Task: estimate the ML-r2SCAN result for Cu5Ag5Sb2Pd4 (P42/nmc).
Answer: maximum atomic magnetic moment μ_max 0.208 Bohr magnetons

Task: estimate the ML-r2SCAN result for tetragonal AlFeY2 (P4/mmm, no. 123).
Answer: maximum atomic magnetic moment μ_max 2.80 Bohr magnetons

Task: estimate the ML-r²SCAN+U result for tetragonal Cr2ScCaO8 (I-4m2, no. 119).
Answer: maximum atomic magnetic moment μ_max 0.73 Bohr magnetons

Task: estimate the ML-r2SCAN result for rhombohedral Ru3SrO12 (R3c, no. 161).
Answer: maximum atomic magnetic moment μ_max 0.322 Bohr magnetons

Q: What does ML-r²SCAN+U+rVV10 give for Ca2NiO3F (P4/nmm)?
A: The maximum atomic magnetic moment μ_max is 1.02 Bohr magnetons.

Q: What does ML-r²SCAN+U give for Sr6ZnFe2WO14 (C2)?
A: The maximum atomic magnetic moment μ_max is 3.74 Bohr magnetons.

Q: What does ML-r2SCAN give for orthorhombic Ni13Mg7 (Pmna, no. 53)?
A: The maximum atomic magnetic moment μ_max is 0.48 Bohr magnetons.

Task: estimate the ML-r²SCAN+U result for Sr4NiFe8O17 (C2).
Answer: maximum atomic magnetic moment μ_max 3.81 Bohr magnetons

Task: estimate the ML-r²SCAN+U result for Mg5ReGeAs2O14 (P-1).
Answer: maximum atomic magnetic moment μ_max 0.81 Bohr magnetons

Task: estimate the ML-r²SCAN+U result for orthorhombic VZrO4 (C222_1, no. 20).
Answer: maximum atomic magnetic moment μ_max 0.81 Bohr magnetons

Q: What does ML-r2SCAN give for trigonal Ru2Sr4O9 (P321, no. 150)?
A: The maximum atomic magnetic moment μ_max is 1.49 Bohr magnetons.

Q: What does ML-r²SCAN+U+rVV10 give for orthorhombic SnHfCo2O6 (Pmn2_1, no. 31)?
A: The maximum atomic magnetic moment μ_max is 2.56 Bohr magnetons.

Task: estimate the ML-r2SCAN result for orthorhombic WRu5Ni6V3Nb9 (Immm, no. 71).
Answer: maximum atomic magnetic moment μ_max 0.73 Bohr magnetons

Q: What does ML-r²SCAN+U give for orthorhombic BaGeV2O6 (Cmc2_1, no. 36)?
A: The maximum atomic magnetic moment μ_max is 1.49 Bohr magnetons.

Q: What does ML-r²SCAN+rVV10 give for trigonal V2MnCo2NiO9 (P-3, no. 147)?
A: The maximum atomic magnetic moment μ_max is 3.9 Bohr magnetons.

Task: estimate the ML-r²SCAN+U result for monoclinic Cr2Nb2Ti2Ca4O15 (C2, no. 5).
Answer: maximum atomic magnetic moment μ_max 2.43 Bohr magnetons

Task: estimate the ML-r2SCAN result for trigonal Cr2Al9Mn (P-3m1, no. 164).
Answer: maximum atomic magnetic moment μ_max 2.83 Bohr magnetons

Q: What does ML-r2SCAN give for tetragonal Ge4RuO10 (P4_2/mnm, no. 136)?
A: The maximum atomic magnetic moment μ_max is 1.01 Bohr magnetons.

Task: estimate the ML-r2SCAN result for monoclinic V7CrAg8F48 (C2/m, no. 12).
Answer: maximum atomic magnetic moment μ_max 1.57 Bohr magnetons

Q: What does ML-r2SCAN give for cubic PtNi3C (Pm-3m, no. 221)?
A: The maximum atomic magnetic moment μ_max is 0.42 Bohr magnetons.

Q: What does ML-r2SCAN give for monoclinic Co4Al5HfCa4C5 (C2/m, no. 12)?
A: The maximum atomic magnetic moment μ_max is 1.04 Bohr magnetons.

Q: What does ML-HSE06 give for monoclinic TiMnK2S4 (P2/m, no. 10)?
A: The maximum atomic magnetic moment μ_max is 4.5 Bohr magnetons.

Q: What does ML-r2SCAN give for cubic MnMg3 (I-43d, no. 220)?
A: The maximum atomic magnetic moment μ_max is 4.0 Bohr magnetons.

Q: What does ML-HSE06 give for orthorhombic MoGaIn3La3O12 (Ibca, no. 73)?
A: The maximum atomic magnetic moment μ_max is 1.72 Bohr magnetons.